Estimates only: a machine-learned model predicted what each named method would give, and no value below is a calculation or measurement. Some random noise has been added.

For the amorphous Ta0.6Si0.4O2.3/Si(001) heterointerface hosting the Sc_i defect (remark: an idealized interface; a learned potential made the glass), we find the ML-predicted r2SCAN bulk-to-interface transfer energy (dopant energy at the best interface site minus that in the semiconductor) to be -2.8 eV.
The ML-predicted HSE06 prediction for the binding energy (separated minus paired, all defects neutral) of the Cu interstitial with the O interstitial as its nearest neighbour in BN (P63/mmc) is 4.2 eV.
Question: For the ZrAs (relaxed from COD 9008970)/Si(111) heterointerface hosting In on a host lattice site (remark: an idealized interface), what is the interface segregation energy in ML-predicted r2SCAN? Answer: -1.3 eV.
The ML-predicted HSE06 prediction for the interstitial binding energy (relative to the existing neutral cluster and a distant neutral interstitial, positive if bound) of the defect in germanium made by adding interstitial Zn to the C2V cluster is 5.0 eV.
For reference, the ML-predicted HSE06 pair stabilization energy (energy saved by combining two neutral defects into a neutral complex) for SiGe (F-43m) containing In occupying one Ge site and interstitial Pt as nearest neighbours is about 1.39 eV.
The entry for Ce(001) on Zr-ended aluminium diboride-type ZrB2(0001) with N at a coverage of 1.20 ML trapped beneath the film (remark: this method has passed no lab check, and failed one on pairs that react) records the ML-predicted r2SCAN+rVV10 work of separation (relaxed separated slabs minus the joined interface, per unit area, with the impurity on its preferred side) as 4.3 J/m².
The ML-predicted HSE06 data give the pairing energy (isolated neutral defects minus neutral pair, positive if bound) for a pair of adjacent defects in Si3N4 (P63/m) comprising interstitial N and Fe occupying one Si site as 3.0 eV.
Q: What is the ML-predicted HSE06 neutral-pair binding energy (positive when the pair is more stable than its separate neutral parts) for the Ti_i defect directly beside Ba on the Ge sublattice in germanium? A: about 2.5 eV.
The ML-predicted HSE06 value of the binding energy for Ge substituting for Si and Ti at an interstitial site on neighbouring sites in silicon (remark: all defects neutral) is 0.3 eV.
The binding energy (neutral pair relative to its separate neutral parts, positive if bound) obtained with ML-predicted HSE06 for the 1NN complex of the P_Te substitutional defect with the Zn vacancy in zinc-blende ZnTe is 0.14 eV.
For Pd at a site normally held by Si as a nearest neighbour of one Li atom in place of a host Si atom in Si, ML-predicted HSE06 gives the defect-pair binding energy (all species neutral, positive for attraction) as 1.77 eV.
Note that the ML-predicted r2SCAN work of separation for the Pt(111)/rutile-type GeO2(110) junction incorporating 4.2 atoms/nm² of O (remark: not checked against measurements) is 0.46 J/m².
The ML-predicted r2SCAN+rVV10 result for the relaxed film-substrate work of separation of the interface between K(110) and rock salt-type TaN(110) containing C impurities at 1.2e15 cm⁻² (remark: this method has passed no lab check, and failed one on pairs that react) is 1.8 J/m².
Turning to C substituting for Ge at an interface site in the PtSi (MnP type)/Ge(110) stack (remark: an idealized interface), the ML-predicted r2SCAN dopant segregation energy (positive if the dopant prefers the semiconductor interior to every interface site) amounts to -0.1 eV.
